# Approximate values from a learned model for possibly hypothetical materials (not simulated directly)

Task: estimate the ML-r²SCAN+rVV10 result for amorphous La64Al18Si18 oxynitride with 50% N (remark: a learned potential made the glass).
Answer: elastic modulus 90 GPa

Task: estimate the ML-r²SCAN+rVV10 result for a-Si0.62Ca0.24Zr0.12Y0.02O1.339N0.274 (remark: a learned potential made the glass).
Answer: elastic modulus 91 GPa

Q: What does ML-r²SCAN+rVV10 give for amorphous Zr62Ta20W18 oxide (remark: a learned potential made the glass)?
A: The elastic modulus is 101 GPa.

Q: What does ML-r²SCAN+rVV10 give for amorphous Al52Sr41Y7 oxide (remark: a learned potential made the glass)?
A: The elastic modulus is 81 GPa.

Task: estimate the ML-r²SCAN+rVV10 result for amorphous B58Hf42 oxynitride with 34% N (remark: a learned potential made the glass).
Answer: elastic modulus 111 GPa

Q: What does ML-r²SCAN+rVV10 give for a-(GeO2)0.539(TiO2)0.425(Ta2O5)0.036 (remark: a learned potential made the glass)?
A: The elastic modulus is 69 GPa.

Task: estimate the ML-r²SCAN+rVV10 result for a-(HfO2)0.75(Ta2O5)0.136(SiO2)0.114 (remark: a learned potential made the glass).
Answer: elastic modulus 125 GPa

Q: What does ML-r²SCAN+rVV10 give for a-(Al2O3)0.258(MgO)0.428(ZnO)0.314 (remark: a learned potential made the glass)?
A: The elastic modulus is 119 GPa.

Q: What does ML-r²SCAN+rVV10 give for amorphous Si29Zr29La23B19 oxide (remark: a learned potential made the glass)?
A: The elastic modulus is 82 GPa.

Q: What does ML-r²SCAN give for amorphous Fe61Sc20Cr19 (remark: a learned potential made the glass; the modulus is about 15% above a fully relaxed glass's)?
A: The elastic modulus is 98 GPa.

Q: What does ML-r²SCAN+rVV10 give for amorphous Ta54Hf46 oxide (remark: a learned potential made the glass)?
A: The elastic modulus is 114 GPa.

Q: What does ML-r²SCAN+rVV10 give for a-H48Si46N6 (1.725 g/cm3) (remark: a learned potential made the glass)?
A: The elastic modulus is 41.3 GPa.